crystal & symmetry & system & functional & result \\
\hline
Ca4AlGa3 & C2/m & - & ML-r2SCAN meta-GGA & longitudinal sound velocity v$_L$ 4.78 km/s \\
ZnIr$_3$Mg$_3$ & Cmmm, no. 65 & - & ML-r2SCAN meta-GGA & reflectivity at 633 nm 54.4 % \\
MnP$_2$H$_6$Cl$_2$ & P-43m, no. 215 & - & ML-r2SCAN+U+rVV10 & spacing between the uppermost valence band and the next one of like spin 0.025 eV \\
Sc$_4$Te$_3$Se$_3$ & P-4, no. 81 & - & ML-r2SCAN shifted to the HSE06 gap & photon energy at which the direct absorption coefficient reaches 10 μm⁻¹ 2.01 eV \\
TaLaTe$_3$S & P-1, no. 2 & - & ML-HSE06 hybrid DFT & normal-incidence reflectance below the band gap 0.266 \\
Ba3AuZn & P21/m & - & ML-r2SCAN meta-GGA & universal anisotropy factor A$_U$ 1.08 \\
Ni$_4$Fe$_{21}$In$_{20}$Li$_3$ & P2/m, no. 10 & - & ML-r2SCAN meta-GGA & spin polarization at E$_F$ -27 % \\
Gd$_2$K$_2$Te$_3$S & P3m1, no. 156 & - & ML-r2SCAN+rVV10 & crystal density 5.11 g/cc \\
ZrPd6Zn5 & Cmmm & - & ML-r2SCAN meta-GGA & ρλ figure of merit along the worst transport axis 39.1 ×10⁻¹⁶ Ω m² \\
Sr$_2$LiIO$_6$ & P-1, no. 2 & - & ML-r2SCAN meta-GGA & polaron binding energy for electrons 169 meV \\
PtGeS4 & P2/m & - & ML-r2SCAN+rVV10 & effective hole mass for density of states calculations 2.42 m0 \\
MnLi$_2$SF$_{12}$ & P6$_3$/m, no. 176 & at a temperature of 300 K & ML-r2SCAN meta-GGA & lattice thermal diffusivity 0.51 mm²/s \\
Pd3HfPt2 & Pmc21 & - & ML-r2SCAN meta-GGA & elastic tensor component C$_{44}$ 76.0 GPa \\
LaCrCo2 & P4/mmm & - & ML-r2SCAN meta-GGA & shear sound velocity 2.14 km/s \\
ZnCe$_2$N$_2$S$_2$ & C2/m, no. 12 & - & ML-r2SCAN meta-GGA & crystal density 5.65 g/cc \\
Hf$_6$W$_4$O$_{12}$Br$_4$ & C2/m, no. 12 & - & ML-r2SCAN meta-GGA & ΔE to next CB 0.29 eV \\